Surrogate-model predictions for known or invented materials

## YbBi(SbO4)2 (I-4m2)
ML-DFT (r2SCAN) results
max. thickness-mode k²: 0.46 %

## TlLuP2S6 (P21)
ML-DFT (r2SCAN) results
max. thickness-mode k²: 1.29 %

## ZnScO(PO4) (Cc)
ML-r2SCAN+U and HSE06 results
max. thickness-mode k²: 5.96 %

## YB7O10 (P1)
ML-r2SCAN+rVV10 and r2SCAN results
max. thickness-mode k²: 5.66 %

## Mg6BeZn2Sb6 (R32)
ML-DFT (r2SCAN) results
max. thickness-mode k²: 1.03 %

## Al2Si3O3N4 (P-421m)
ML-DFT (r2SCAN) results
max. thickness-mode k²: 0.17 %

## Ti3V2Cu5Si9O33 (P-6c2)
ML-DFT (r2SCAN) results
max. thickness-mode k²: 0.24 %

## NiScTeO6 (P42nm)
ML-r2SCAN+U and HSE06 results
max. thickness-mode k²: 1.79 %

## Cu3FeTaO7 (Pna21)
ML-r2SCAN+U and HSE06 results
max. thickness-mode k²: 0.38 %

## Ca2Nb2O7 (Cmc21)
ML-DFT (r2SCAN) results
max. thickness-mode k²: 7.14 %

## SrLaZrSnO6 (P1)
ML-r2SCAN+U and HSE06 results
max. thickness-mode k²: 1.52 %

## Co2GaSbO6 (R3)
ML-DFT (r2SCAN) results
max. thickness-mode k²: 0.56 %

## GaLa4Sb5 (Imm2)
ML-r2SCAN+rVV10 and r2SCAN results
max. thickness-mode k²: 0.67 %

## CaAu2F8 (I422)
ML-DFT (r2SCAN) results
max. thickness-mode k²: 0.01 %

## chalcopyrite BeGeAs2
ML-r2SCAN+rVV10 and r2SCAN results
max. thickness-mode k²: 0.15 %

## CdY2Se2S2 (C2)
ML-DFT (r2SCAN) results
max. thickness-mode k²: 0.17 %

## BaMn2SbP (I4mm)
ML-r2SCAN+rVV10 and r2SCAN results
max. thickness-mode k²: 0.42 %

## strontium pyroniobate (P1)
ML-DFT (r2SCAN) results
max. thickness-mode k²: 8.36 %

## CuMn3Se4 (P-43m)
ML-DFT (r2SCAN) results
max. thickness-mode k²: 0.27 %

## La4O4Se2Te (Amm2)
ML-DFT (r2SCAN) results
max. thickness-mode k²: 4.35 %

## Ca3ZrV2O9 (C2)
ML-r2SCAN+U and HSE06 results
max. thickness-mode k²: 5.97 %

## Mg4P6N12S (I-43m)
ML-DFT (r2SCAN) results
max. thickness-mode k²: 0.69 %

## Mn2FeNbO6 (R3)
ML-r2SCAN+U and HSE06 results
max. thickness-mode k²: 10.71 %

## SrAu2F8 (I422)
ML-DFT (r2SCAN) results
max. thickness-mode k²: 0.02 %

## SnBiBS4 (P21)
ML-r2SCAN+rVV10 and r2SCAN results
max. thickness-mode k²: 1.77 %

## MgCd3Te4 (P-4)
ML-DFT (r2SCAN) results
max. thickness-mode k²: 0.25 %

## Ni2FeTaO6 (R3)
ML-r2SCAN+U and HSE06 results
max. thickness-mode k²: 6.04 %

## YEr(AsO4)2 (I-4m2)
ML-DFT (r2SCAN) results
max. thickness-mode k²: 0.12 %

## sodium ozonide (Imm2)
ML-r2SCAN and HSE06 results
max. thickness-mode k²: 7.54 %

## BaNiMoO6 (P312)
ML-r2SCAN+U and HSE06 results
max. thickness-mode k²: 0.40 %

## SrCd3Se4 (I-42m)
ML-r2SCAN+rVV10 and r2SCAN results
max. thickness-mode k²: 3.16 %

## CaAgSb (F-43m)
ML-r2SCAN and HSE06 results
max. thickness-mode k²: 0.33 %